Machine-learning estimates, not calculations

At the surrogate r²SCAN+rVV10 level, LaRh₂(110) (Fd3̄m) with a Pt₂B(0001) (P6₃/mmc) overlayer shows a work of separation of 3.4 J/m².
According to surrogate r²SCAN+rVV10, Os(0001) (P6₃/mmc) with a Nb₃Pt(111) (Pm3̄n) overlayer has a work of separation of 5.2 J/m².
At the surrogate r²SCAN+rVV10 level, LaTaO₄(001) (P2₁/c) with a CaBr₂(110) (Pnnm) overlayer shows a work of separation of 0.6 J/m².
According to surrogate r²SCAN+rVV10, Ba₂OTe(001) (P4/nmm) with a MgI₂(0001) (P3̄m1) overlayer has a work of separation of 0.2 J/m².